Learned estimates of DFT results for possibly hypothetical materials.

We ran ML-r2SCAN with spin–orbit coupling on LiCuTe (space group P4/nmm) and found that its conduction band spin splitting parameter αc is 0.0000 eV Å.
When LiCaH₃ (space group P6₃/mmc) is calculated with ML-r2SCAN with spin–orbit coupling, the conduction band spin splitting parameter αc is 0.0000 eV Å.
We ran ML-r2SCAN with spin–orbit coupling on Tl₃PBr₆ (space group P2₁/c) and found that its conduction band spin splitting parameter αc is 0.0000 eV Å.
We ran ML-r2SCAN with spin–orbit coupling on Cs₂SnTi₃O₉ (space group I4/mmm) and found that its conduction band spin splitting parameter αc is 0.0000 eV Å.
We ran ML-r2SCAN with spin–orbit coupling on (H₃O)CdCl₂F (space group P-3m1) and found that its conduction band spin splitting parameter αc is 0.0000 eV Å.
When Fr₂TaSbW₂O₁₂ (space group P-1) is calculated with ML-r2SCAN with spin–orbit coupling, the conduction band spin splitting parameter αc is 0.0000 eV Å.
When Ba₅CaSe₆ (space group C2/m) is calculated with ML-r2SCAN with spin–orbit coupling, the conduction band spin splitting parameter αc is 0.0000 eV Å.
When K₂TiSi₆O₁₅ (space group P2₁) is calculated with ML-r2SCAN with spin–orbit coupling, the conduction band spin splitting parameter αc is 0.0644 eV Å.
We ran ML-r2SCAN with spin–orbit coupling on RbAuO₃ (space group I4/mmm) and found that its conduction band spin splitting parameter αc is 0.0000 eV Å.
When CsHSeO₄ (space group P2₁/m) is calculated with ML-r2SCAN with spin–orbit coupling, the conduction band spin splitting parameter αc is 0.0000 eV Å.
When SrCoH₆ (space group R-3m) is calculated with ML-r2SCAN with spin–orbit coupling, the conduction band spin splitting parameter αc is 0.0000 eV Å.
When MnGaPS₆ (space group C2/m) is calculated with ML-r2SCAN with spin–orbit coupling, the conduction band spin splitting parameter αc is 0.0000 eV Å.
We ran ML-r2SCAN with spin–orbit coupling on C₄H₈CdCl₂N₈ (space group P2₁/c) and found that its conduction band spin splitting parameter αc is 0.0000 eV Å.
When Rb₂Pb(SeO₃)₂ (space group R-3m) is calculated with ML-r2SCAN with spin–orbit coupling, the conduction band spin splitting parameter αc is 0.0000 eV Å.
We ran ML-r2SCAN with spin–orbit coupling on Ba₇Pr₂MgSc₆O₂₀ (space group P2₁/c) and found that its conduction band spin splitting parameter αc is 0.0000 eV Å.
When Ra₃SrO₄ (space group Pm-3m) is calculated with ML-r2SCAN with spin–orbit coupling, the conduction band spin splitting parameter αc is 0.0000 eV Å.
We ran ML-r2SCAN with spin–orbit coupling on Rb₂CdBr₃F (space group Immm) and found that its conduction band spin splitting parameter αc is 0.0000 eV Å.
We ran ML-r2SCAN with spin–orbit coupling on NaAlH₄ (space group I4₁/a) and found that its conduction band spin splitting parameter αc is 0.0000 eV Å.
When LiCaF3 (space group Pm-3m) is calculated with ML-r2SCAN with spin–orbit coupling, the conduction band spin splitting parameter αc is 0.0000 eV Å.
We ran ML-r2SCAN with spin–orbit coupling on Cs₃Mg₃Be₂Br₁₃ (space group P222₁) and found that its conduction band spin splitting parameter αc is 0.0685 eV Å.
When CsAgZrSe₃ (space group Cmcm) is calculated with ML-r2SCAN with spin–orbit coupling, the conduction band spin splitting parameter αc is 0.0000 eV Å.
When Li₃La₂YO₆ (space group C2/m) is calculated with ML-r2SCAN with spin–orbit coupling, the conduction band spin splitting parameter αc is 0.0000 eV Å.
We ran ML-r2SCAN with spin–orbit coupling on C₆H₆MgN₁₀O₂S (space group P-1) and found that its conduction band spin splitting parameter αc is 0.0000 eV Å.
When CsPuS₂ (space group R-3m) is calculated with ML-r2SCAN with spin–orbit coupling, the conduction band spin splitting parameter αc is 0.0000 eV Å.
When PdPo₇O₁₆ (space group C2) is calculated with ML-r2SCAN with spin–orbit coupling, the conduction band spin splitting parameter αc is 0.2289 eV Å.
When C₁₅H₇F₃N₂OCl (space group P-1) is calculated with ML-r2SCAN with spin–orbit coupling, the conduction band spin splitting parameter αc is 0.0000 eV Å.
We ran ML-r2SCAN with spin–orbit coupling on C₁₂H₈FeP₄S₂ (space group C2/c) and found that its conduction band spin splitting parameter αc is 0.0000 eV Å.
We ran ML-r2SCAN with spin–orbit coupling on TlAsSe₂O₈ (space group C2/m) and found that its conduction band spin splitting parameter αc is 0.0000 eV Å.
We ran ML-r2SCAN with spin–orbit coupling on BaCa2UN4 (space group Pmn21) and found that its conduction band spin splitting parameter αc is 0.1285 eV Å.
When Cd2OS (space group Pna21) is calculated with ML-r2SCAN with spin–orbit coupling, the conduction band spin splitting parameter αc is 0.0822 eV Å.
When BSeF (space group R3m) is calculated with ML-r2SCAN with spin–orbit coupling, the conduction band spin splitting parameter αc is 0.1730 eV Å.
When Ba₄Sr₉Pm₂Sb₁₂ (space group P2₁/c) is calculated with ML-r2SCAN with spin–orbit coupling, the conduction band spin splitting parameter αc is 0.0000 eV Å.